Rough figures, taken from calculations and perturbed at random

Crystal & Space group & Case & Functional & Remark & Result \\
\hline
monoclinic ZrO2 & P21/c & Y on Zr's site next to Y on Zr's site & approximate HSE06 & the host may rearrange around Y_Zr–Y_Zr(+1); the host may rearrange around Y_Zr(+1) & binding energy of the +1 complex 1.17 eV \\
low quartz (SiO2) & - & Al on Si's site next to F on O's site & approximate HSE06 & - & fixed-charge binding energy for Al_Si(-1) + F_O(+1) → Al_Si–F_O(0) 2.43 eV \\
monoclinic HfO2 & - & Sc on Hf's site next to Si on Hf's site & approximate HSE06 & the host may rearrange around Sc_Hf(+1) & defect-pair binding energy for Sc_Hf(+1) + Si_Hf(+1) → Sc_Hf–Si_Hf(+2) 0.11 eV \\
HfZrO4 & Pc & complex of an interstitial O atom and one Si atom in place of a host Hf atom at nearest-neighbour separation, an ordered alloy & approximate HSE06 & - & binding energy (positive if they attract) (Si_Hf(0) + O_i(0) → Si_Hf–O_i(0)) 0.86 eV \\
rutile SnO2 & P42/mnm & Al on the Sn sublattice directly beside substitutional Zn on the Sn site & approximate HSE06 & - & binding energy for Al_Sn(-1) + Zn_Sn(-1) → Al_Sn–Zn_Sn(-2) 0.26 eV \\
4H-SiC & - & B_C substitution next to interstitial F & approximate HSE06 & B_C–F_i(+4) may not be converged & binding energy for E_F pinned at the valence band's top 2.89 eV \\
crystalline InGaZnO4, with Ga and Zn ordered in rows & - & nearest-neighbour pair of a single Al atom replacing Ga and interstitial F & approximate HSE06 & Al_Ga–F_i can rearrange into a lower defect; F_i can rearrange into a lower defect & binding energy with pair and constituents neutral 0.38 eV \\
wurtzite AlN & - & Zn substituting for Al and a single Al vacancy on neighbouring sites & approximate HSE06 & Zn_Al–v_Al can rearrange into a lower defect; v_Al can rearrange into a lower defect & binding energy with pair and constituents neutral 0.8 eV \\